# Estimates from a network trained on simulations

Task: estimate the ML-DFT-r2SCAN result for SmInTeO6 (P-31c).
Answer: birefringence Δn 0.08

Task: estimate the ML-DFT-r2SCAN result for Sn3Sr5 (I4/mcm, no. 140).
Answer: mean interband ε″ (800–2500 nm) 6

Q: What does ML-r²SCAN+rVV10 give for CdGa2Te2As2Se5 (P21/c) (at 300 K)?
A: The percentage share of four-phonon interactions in the scattering of heat-conducting phonons is 13.

Q: What does ML-r²SCAN+rVV10 with HSE06 band edges give for R-3m KDyS2(0001) on C2/m Ga2O3(100) (remark: 4f levels left out)?
A: The conduction band offset ΔEc (positive if lower in Ga2O3) is 3.0 eV.

Task: estimate the ML-r²SCAN+U result for Mo2CrGaO8 (C2/c, no. 15).
Answer: formation energy E_f calculated with spin–orbit coupling (SOC) -2.1 eV per atom

Q: What does ML-r²SCAN+U give for V4MgO10 (Pmm2, no. 25)?
A: The estimated min. direct gap is 1.1 eV.

Q: What does ML-DFT-r2SCAN give for PdPt9Sb2 (P4/mmm, no. 123)?
A: The interband imaginary permittivity ε″ at 1.25 eV is 43.

Task: estimate the ML-r²SCAN and r²SCAN+rVV10 result for GaInCdTeSe3 (P1, no. 1).
Answer: ionic dielectric constant ε_ion 3.2

Task: estimate the ML-DFT-r2SCAN result for Y2Ru3Rh (P4mm).
Answer: elastic stiffness constant C66 51 GPa

Task: estimate the ML-DFT-r2SCAN result for CaCrRh (Imma).
Answer: reflectance (λ = 450 nm) 51 %

Q: What does ML-DFT-r2SCAN give for TcO3 (P6322)?
A: The interband imaginary permittivity ε″ at 0.5 eV is 28.

Q: What does ML-r²SCAN + SOC give for Hg6Ca4Ba5Sb10 (P1, no. 1)?
A: The spin-orbit-induced spin splitting in the valence band is 26.8 meV.

Q: What does ML-DFT-r2SCAN give for Au9Ru2Pd6Ti11 (C2, no. 5)?
A: The lowest of the three principal unscreened plasma energies is 1.8 eV.

Task: estimate the ML-r²SCAN+rVV10 result for Sr2Cu2Rh (R-3m).
Answer: Debye characteristic temperature 190 K

Task: estimate the ML-r²SCAN+rVV10 result for CrBiS2 (P2_1/m, no. 11).
Answer: ωp,max 5.7 eV

Q: What does ML-DFT-r2SCAN give for Al8Cu4Y (I4/mmm, no. 139)?
A: The lowest of the three principal unscreened plasma energies is 4.5 eV.

Q: What does ML-DFT-r2SCAN give for W3Mg9BaO19 (R-3, no. 148)?
A: The F_vib(100 K) is 71 meV atom⁻¹.

Q: What does ML-DFT-r2SCAN give for ThPO4Cl (C2/m)?
A: The crystallographic density Dx is 5.1 g/cc.

Task: estimate the ML-DFT-r2SCAN result for SrCuZn2Sn (Imm2).
Answer: solar absorptance of an opaque sample 37 %

Q: What does ML-DD-RSH-CAM give for interstitial bromine (Br_{i}) in Na6NBr3 (Ibca, no. 73) (remark: further charges may be stable)?
A: The (0/-) acceptor level below the conduction band is 1.6 eV.

Q: What does ML-DFT-r2SCAN give for Pd9V2Te (P4/mmm, no. 123)?
A: The spin-orbit-corrected cohesive energy E_coh is 4.3 eV per atom.

Q: What does ML-DFT-r2SCAN give for Er2GeS4 (Pnma, no. 62)?
A: The phonon cut-off frequency ν_max is 358 cm-1.

Task: estimate the ML-DFT-r2SCAN result for Zn3In2AgBa2 (P-4m2, no. 115).
Answer: reflectance (λ = 450 nm) 52 %

Task: estimate the ML-r²SCAN+rVV10 result for CoMnAsF (P4/nmm, no. 129).
Answer: bulk modulus B 76 GPa